# Estimates from a network trained on simulations for possibly hypothetical materials (not calculations)

ML-r2SCAN+rVV10 run on Ge3SSe2 (Pnma) finished: modulus of rigidity = 21 GPa
ML-r2SCAN run on amorphous B82Al18 oxynitride with 31% N (remark: a learned potential made the glass) finished: DC dielectric constant = 4.8
ML-r2SCAN with HSE06 band edges run on RhSi/O-terminated diamond(110) interface (remark: this method failed a lab check) finished: Schottky barrier to the conduction band = 3.4 eV
ML-r2SCAN run on La5Pt2Te (I4/mcm) finished: ΔE_f = -1.1 eV/atom